Properties predicted by machine learning for possibly hypothetical materials (not first-principles results)

crystal & space group & theory & phonon-limited resistivity at 300 K [μΩ cm] \\
\hline
B1 Pd8 Sn2 & Immm & ML-DFT-PBEsol & 11 \\
In1 La1 Te4 & F-43m & ML-PBEsol with spin–orbit coupling & 81 \\
B2 Ni6 P1 & Immm & ML-DFT-r2SCAN & 28 \\
Pr1 Zn2 & Imma & ML-DFT-r2SCAN & 74 \\
Cu4CrTe4 & Cm & ML-DFT-r2SCAN & 77 \\
Ag3 Ga1 Ge4 Pd12 & R-3 & ML-DFT-r2SCAN & 23 \\
Ga1 Pd5 Sn1 & P4/mmm & ML-DFT-r2SCAN & 8 \\
Er2 I2 Sb1 & P-3m1 & ML-DFT-r2SCAN & 60 \\
Bi1 La2 & P4_2/mnm & ML-DFT-r2SCAN & 99 \\
Ba2 Hf2 In5 La2 Pt4 Sb4 & P-3m1 & ML-PBEsol with spin–orbit coupling & 53 \\
Ac10 Al2 Co3 Ga2 Ru3 & Cmmm & ML-DFT-r2SCAN & 126 \\
Pd2 Pt1 & Cmcm & ML-DFT-PBEsol & 11 \\